# Learned estimates of DFT results for possibly hypothetical materials

Calculations on MgAuGaS4 [Imma] with ML-r2SCAN + SOC yield a conduction band spin-splitting energy of 0.0 meV.
With ML-r2SCAN + SOC, we obtain for olivine-type NaErGeO4 a conduction band spin-splitting energy of 0.0 meV.
Calculations on Se28H28Cu2I2N6Au2 [P-1] with ML-r2SCAN + SOC yield a conduction band spin-splitting energy of 0.0 meV.
With ML-r2SCAN + SOC, we obtain for YSeF (yttrium fluoroselenide) [C2/m] a conduction band spin-splitting energy of 0.0 meV.
Calculations on Y3O3(PO4) [R3m] with ML-r2SCAN + SOC yield a conduction band spin-splitting energy of 0.0 meV.
Calculations on Ca3Ga2As4 [C2/c] with ML-r2SCAN + SOC yield a conduction band spin-splitting energy of 0.0 meV.
With ML-r2SCAN + SOC, we obtain for LiCa3CuO6 [R-3c] a conduction band spin-splitting energy of 0.0 meV.
With ML-r2SCAN + SOC, we obtain for NaHg(SCN)3 [P21/m] a conduction band spin-splitting energy of 0.0 meV.
With ML-r2SCAN + SOC, we obtain for Tl3Y2InS6 [C2/m] a conduction band spin-splitting energy of 0.0 meV.
With ML-r2SCAN + SOC, we obtain for NaGaSe2 [I-42d] a conduction band spin-splitting energy of 0.0 meV.
With ML-r2SCAN + SOC, we obtain for CaAl2Te4 [I422] a conduction band spin-splitting energy of 0.0 meV.
Calculations on Li3Y3Sc3GaW3O21 [C2/c] with ML-r2SCAN + SOC yield a conduction band spin-splitting energy of 0.0 meV.